Estimates, from a fitted model

ML-estimated lattice constant a [Angstrom]:
Cs3Na(WO4)2 (P-3m1, trigonal) | 6.89
La3CoAlS7 (P63, hexagonal) | 10.19
FeSbSe (P213, cubic) | 6.251
AgSn0.91Bi0.09Se2 (Fm-3m) | 5.806
TbFe4Ni8 (I4/mmm, tetragonal) | 6.89
Li0.07Zn0.9Ge1.1Ga0.93N3 (P63mc, hexagonal) | 3.792
Li0.96Na0.04TiS2 (R-3m, rhombohedral) | 3.503
Cu8Ge5C4O16N8 (P42/mmc, tetragonal) | 7.41
CeGa5Rh (P4/mmm, tetragonal) | 4.347
PrPdPb (P63/mmc, hexagonal) | 6.82
CCr2PrGe2 (P4/mmm, tetragonal) | 4.035
HgBr0.95Cl0.05 (I4/mmm, tetragonal) | 5.248
FeRuTaSi (Fm-3m) | 6.153
Ni18Bi3PS16 (I4/mmm, tetragonal) | 8.30
CsAl (P-43n, cubic) | 7.64
MnInRh2 (Fm-3m, cubic) | 5.974
NdP11 (I41/amd, tetragonal) | 10.75
Br3PdRb (P63/mmc) | 8.47
CoSbRu (F-43m, cubic) | 5.406
ordered Na0.5Li0.5O (Fm-3m, cubic) | 4.539
ScI3 (R-3, rhombohedral) | 6.89
MgPb3 (Pm-3m, cubic) | 4.687
Ce2CdSe1.8P0.2O2 (P42/nmc, tetragonal) | 4.609
SrNi3N (Pm-3m, cubic) | 4.177